Estimates, from a fitted model

Columns: ML-estimated C33 [GPa]; ML-estimated highest phonon frequency [cm-1]; ML-estimated atomic volume [Å³]
NaY₃ intermetallic: 46.7 172 34
Y₂SeO₂: 200 443 17.1
Mo₄.₈W₀.₂SiB₂: 421 588 12.5
rubidium manganese copper chloride Rb₃Mn₂Cu₃Cl₁₃: 34.3 338 25
cesium yttrium oxide CsYO₂: 166 466 18.4
aluminum boride Al₂B: 212 643 12.5
Zn₂Pd intermetallic: 181 214 14.9
sodium lithium chromium oxide NaLi₃Cr₂O₈: 90 955 12.5